These calculated values have been blurred a little, so none is exact

1. α-quartz SiO$_{2}$ [P3$_{2}$21], Hf substitutional on Si neighboring a vacant O site: approximate HSE06 (remark: at or just beyond a band edge in HSE06) (-1/-2) CTL above the VBM 8.56 eV
2. baddeleyite-type HfO$_{2}$, C substitutional on O neighboring a Nb substitutional on Hf: approximate HSE06 (+3/+2) CTL above the VBM 2.63 eV